# Approximate values from a learned model

Q: What does ML-r2SCAN give for Ca2Ti2Ga2SnO10 (P1)?
A: The optical permittivity ε_opt is 4.72.

Q: What does ML-r2SCAN0 give for Tm2MnO5 (Cmcm)?
A: The optical permittivity ε_opt is 4.13.

Task: estimate the ML-r2SCAN result for Hf5Ge2Si3O20 (I-4).
Answer: optical permittivity ε_opt 4.00

Task: estimate the ML-HSE06 result for HgCr2O7 (P21).
Answer: optical permittivity ε_opt 3.58

Q: What does ML-r2SCAN give for La3BiO6 (Ia-3)?
A: The ε_∞ (r2SCAN) is 4.64.

Task: estimate the ML-HSE06 result for RbNaReH9 (Pnma).
Answer: optical permittivity ε_opt 2.78

Task: estimate the ML-r2SCAN result for BeWS4 (I-4).
Answer: ε_∞ (r2SCAN) 6.04

Task: estimate the ML-HSE06 result for Ca2B8O15 (P-1).
Answer: optical permittivity ε_opt 2.52